Predictions of a model fitted to DFT for materials that may not exist (not first-principles results)

Calculations on a film of TiIr₃ on ZnO(0001̄) with ML-r²SCAN with HSE06 band edges (remark: this method failed a lab check) yield an electron barrier of 0.35 eV. With ML-r²SCAN with HSE06 band edges, we obtain for BaGe on AlAs(110) (remark: this method failed a lab check) an electron barrier of 0.77 eV. With ML-r²SCAN+rVV10, we obtain for PaCl₅ (space group I4/m, #87) an estimated band gap of 2.63 eV. Calculations on Pm-3m FeCo(110) on Fm-3m CaO(100), fit 2 with ML-r²SCAN+rVV10 with HSE06 band edges (remark: this method failed a lab check) yield an electron barrier of 2.37 eV. With an ML model of a dielectric-dependent hybrid + spin-orbit coupling, we obtain for the junction between La₀.₅Y₀.₅Al₀.₅Sc₀.₅O₃ and Sr₀.₅Pb₀.₅Sn₀.₇₅Ge₀.₂₅O₃ grown on AgTaO₃(001) (remark: this method failed a lab check) an electron barrier from the first layer into the second of -3.12 eV. With ML-r²SCAN, without spin-orbit coupling, over all directions, we obtain for LiMg6InO8 (space group Fm-3m) a mean electron mass of 0.38 m_e. Calculations on BaSrGeO4 (space group P21) with ML-HSE06 hybrid DFT yield an electronic permittivity of 3.14. With ML-HSEsol, we obtain for Li₂Ti₃Pd₂AuIn₃ (space group P3m1, #156) an electronic permittivity of 22.2. With ML-r2SCAN meta-GGA, we obtain for melt-quenched amorphous Se₈₇Si₈Ge₅ (remark: a learned potential made the glass) a static dielectric constant of 7.41. With ML-r²SCAN with hybrid band edges, we obtain for amorphous Al0.5Zr0.5O1.07N0.46 on 4H-SiC (remark: a learned potential made the glass; this method failed a lab check) an electron barrier of 0.15 eV. With ML-r²SCAN+rVV10, we obtain for Cs₆Na₂Hf₃Np₃S₁₆ (space group Pba2, #32) a bulk modulus of 38.9 GPa. Calculations on Mg₃Hf₁₂Sn (space group P4/mmm, #123) with ML-r2SCAN meta-GGA yield a plasma frequency of 2.46 eV. With ML-r2SCAN meta-GGA, we obtain for ScCuAs₂ (space group Pm, #6) a mean linear thermal expansion at 300 K of 14.5 ppm/K. Calculations on Sr₄HfS₆ (space group R3̄c, #167) with an ML model of an optimally tuned hybrid with spin-orbit coupling yield an estimated band gap of 3.73 eV. Calculations on U₂O₂Br₅ (space group Cmmm, #65) with ML-r²SCAN+U yield a mean electron mass of 8.2 m_e. Calculations on Ca2Fe4Si3C2 (space group P-3m1) with ML-r2SCAN meta-GGA yield an estimated band gap of 0.00 eV.